Machine-learning estimates, not calculations

Task: estimate the ML-estimated HSE06 result for the Co_i-F_i pair in monoclinic HfO2.
Answer: charge-conserving binding energy for Co_i(+2) + F_i(-1) → Co_i–F_i(+1) 0.79 eV

Task: estimate the ML-estimated HSE06 result for a C atom at an interstitial site beside Sr in place of one C atom in 4H-SiC (P63mc).
Answer: neutral complex dissociation energy 2.88 eV